Estimates, from a fitted model

For each compound: ML-estimated band gap [eV]; ML-estimated highest phonon frequency [THz]; ML-estimated energy of formation [eV per atom]; ML-estimated static dielectric constant ε(0); ML-estimated volume per atom [Å³ per atom]
Ag0.6La1.4NiO4.13 = 0.70 18 -2.31 23.5 12.31
Li3VS3.2O0.8 = 2.23 22 -1.48 7.2 18.54
GdSb0.75Nb0.25O4 = 4.16 24 -2.87 15.6 13.03
HfNiS3 (space group Pnma, No. 62) = 0.89 11 -1.22 19.9 17.99
GaP0.96Sb0.04 = 2.12 11 -0.49 11.5 20.6
Li0.51Zn0.49Ga0.2Ge1.8N3 = 3.42 26 -0.46 9.8 11.55
Ag0.01Li0.99Sb3PbS6 = 1.56 11 -0.48 68 24.0
LiYTe2O6 = 3.86 24 -2.06 12.1 14.81